Estimates for ideal, clean interfaces

surrogate r2SCAN+rVV10 run on P4/mmm Sr2Nb5O9(001) on Pnma Li3PO4(101) (remark: this method failed a lab check: work of separation) finished: work per unit area to separate the interface into two free surfaces = 1.24 J m⁻²
surrogate r2SCAN+rVV10 run on P6/mmm VB2(10-12) on I4/mmm Sr4P2O(001) (remark: this method failed a lab check: work of separation) finished: work per unit area to separate the interface into two free surfaces = 1.64 J m⁻²